Neural-network predictions.

We ran ML-r2SCAN+rVV10 with HSE06 band edges on a Sc2O3(100) (Ia-3)/TiNiSn(100) (F-43m) heterostructure, fit 2 and found that its valence band offset ΔE_v (positive if lower in TiNiSn) is -3.6 eV.

When an As2Te3(201) (C2/m)/MgB9N(0001) (R-3m) heterostructure is calculated with ML-r2SCAN+rVV10 with HSE06 band edges, the valence band offset ΔE_v (positive if lower in MgB9N) is 0.6 eV.

We ran ML-r2SCAN+rVV10 with HSE06 band edges on Fm-3m SrO(100) on P4/nmm CaHBr(001) and found that its valence band offset ΔE_v (positive if lower in CaHBr) is 2.6 eV.

We ran ML-r2SCAN+rVV10 with HSE06 band edges on C2/m Gd3BiO3(20-1) on Fd-3m Si(111) (remark: 4f levels left out) and found that its valence band offset ΔE_v (positive if lower in Si) is 1.0 eV.